Estimated by a model fitted to DFT

{"compound": "Ge-I", "system": "substitutional Zn on the Ge site immediately neighbouring substitutional Zn on the Ge site", "method": "ML-predicted HSE06", "energy gain upon Zn_Ge(-2) + Zn_Ge(-2) + 3 h⁺ → Zn_Ge–Zn_Ge(-1) [eV]": -0.11}
{"compound": "diamond cubic Si", "space_group": "Fd-3m", "system": "complex of Au substituting for Si and a Cu interstitial", "method": "estimated HSE06", "reaction energy gain for Au_Si(-1) + Cu_i(+1) → Au_Si–Cu_i(0) [eV]": 0.87}
{"compound": "wurtzite AlN", "system": "iodine on the nitrogen site next to antimony at an aluminum site", "method": "estimated HSE06", "defect-pair binding energy for I_N(+1) + Sb_Al(0) → I_N–Sb_Al(+1) [eV]": 1.19}
{"compound": "Si2N2O", "space_group": "Cmc21", "system": "C on N's site next to Ti on Si's site", "method": "estimated HSE06", "remark": "shallow levels aren't counted", "energy of the -2/-3 transition above the valence band top [eV]": 6.49}